These calculated values have been blurred a little, so none is exact

With approximate HSE, we obtain for F on C's site next to Ge on Si's site in 4H-SiC (space group P63mc) a binding energy Eb (energy cost of separating the pair) for F_C^••• + Ge_Si^× -> (F_C–Ge_Si)^••• of 0.36 eV.
Calculations on a tin-on-gallium substitution complexed with a hydrogen interstitial defect in GaN with approximate HSE yield a trap depth Ec − Et (+2/0) of 1.21 eV.
Calculations on Ca migration by the vacancy mechanism in Al2O3 (space group R-3c) (corundum, on Al's site, paired with a vacancy of Al, charge -4) with approximate r²SCAN (remark: 2 of the search's elastic bands or relaxations gave no result, which could hide a lower path; The guest and the vacancy have formal charges of one sign, so they may repel, and be kept together only by the definition) yield an E_mig within the (0 0 1) plane of 2.9 eV.
Calculations on a barium-on-hafnium substitution complexed with a strontium-on-hafnium substitution in monoclinic HfO2 with approximate HSE yield a binding energy Eb (energy cost of separating the pair) for Ba_Hf′′ + Sr_Hf′′ -> (Ba_Hf–Sr_Hf)′′′′ of -0.54 eV.
With approximate HSE, we obtain for a silicon-on-aluminum substitution complexed with a vacant nitrogen site in AlN a binding energy Eb (energy cost of separating the pair) for neutral pair from neutral constituents of 2.12 eV.
With approximate HSE, we obtain for a lithium-on-gallium substitution complexed with a nitrogen-on-oxygen substitution in monoclinic Ga2O3 a binding energy Eb (energy cost of separating the pair) for Li_Ga^× + N_O^• -> (Li_Ga–N_O)^• of 2.51 eV.
With approximate HSE, we obtain for a carbon-on-oxygen substitution complexed with a niobium-on-zirconium substitution in monoclinic ZrO2 (remark: C_O–Nb_Zr(+7) may not be converged; C_O(+6) may not be converged) a binding energy Eb (energy cost of separating the pair) for C_O^•••••• + Nb_Zr^• -> (C_O–Nb_Zr)^••••••• of -0.68 eV.